A fitted model's guesses for materials that may not exist (not calculations):

When TiFeAu₂ (I4/mmm) is calculated with ML-r²SCAN, the plasma frequency is 4.14 eV.
We ran ML-r²SCAN on RhPS (P213) and found that its hole effective mass is 0.47 mₑ.
We ran ML-HSE06 on Ta_Zr in Zr₄SiGe₃O₁₆ (P2/c) (remark: further charges may be stable) and found that its (1+/0) donor level above the valence band is 4.48 eV.
When the (100) surface of Nb2VC2 (C2/c) is calculated with an ML model of the study of adsorption in HSE06 (starting from r2SCAN's structures), the hybrid-DFT (HSE06) adsorption energy for *O is -2.54 eV.
We ran ML-r²SCAN on SnV₂ (Cmcm) and found that its bulk modulus K is 96 GPa.
When amorphous As52Sn13Te35 is calculated with ML-r2SCAN with HSE06's shift (remark: a learned potential made the glass; this method failed a lab check), the predicted E_Tauc is 0.43 eV.
When a film of gold(100) [Fm3̄m] on beryllium silicon nitride (010) [Pna2₁] is calculated with ML-r2SCAN+rVV10 with HSE06 band edges (remark: this method failed a lab check), the E_c − E_F at the interface is 3.88 eV.
We ran ML-r²SCAN on CaNdNi6 (Pm) and found that its heat of formation is -0.17 eV atom⁻¹.
We ran ML-r2SCAN+rVV10 with HSE06 band edges on C2/m Al2O3(100) on Fd-3m La2Zr2O7(110) and found that its VBO (film relative to the substrate) is -0.22 eV.
When Ca₂NbBiSe₄S₂ (R3̄) is calculated with ML-r2SCANh, the predicted E_g is 1.09 eV.
When Be₄AsNSe (Aem2) is calculated with ML-r²SCAN (remark: without LO-TO splitting), the highest optical phonon frequency at Γ is 853 cm^-1.
When Ca4Ni2Ge2Pt5Rh (Cm) is calculated with ML-r²SCAN, the predicted E_g is 0.00 eV.